Predictions of a model fitted to DFT (not calculations).

[ML-r2SCAN] La4AlGe3 (space group Pmm2): predicted band gap = 0.00 eV